Machine-learning estimates, not calculations

* trigonal B₂O₃(011̄1) with a tetragonal MoSi₂(001) overlayer: ML-r2SCAN+rVV10 (remark: this method failed a lab check: work of separation) work of separation 0.63 J/m²
* Fd-3m NdMg2(110) on Pa-3 RuTe2(110): ML-r2SCAN+rVV10 (remark: this method failed a lab check: work of separation) work of separation 2.33 J/m²
* tetragonal Ba₃SiO₅(001) with a CsCl-type TlCl(100) overlayer: ML-r2SCAN+rVV10 work of separation 1.11 J/m²
* hexagonal MnSb(101̄0) with a cubic Co₂MnSi(110) overlayer: ML-r2SCAN+rVV10 work of separation 2.78 J/m²
* Pd(111) on Ta2B(101) (CuAl2 structure): ML-r2SCAN+rVV10 (remark: this method has passed no lab check, and failed one on pairs that react) work of separation 4.91 J/m²
* Fm-3m Mg2Sn(110) on Fm-3m MgO(100): ML-r2SCAN+rVV10 work of separation 0.44 J/m²
* rock-salt NiO(100) with an orthorhombic LaRh(010) overlayer: ML-r2SCAN+rVV10 (remark: this method failed a lab check: work of separation) work of separation 1.21 J/m²
* Ti(0001) on a N-terminated TaN(101̄2) (tungsten carbide structure) substrate: ML-r2SCAN+rVV10 (remark: this method has passed no lab check, and failed one on pairs that react) work of separation 4.83 J/m²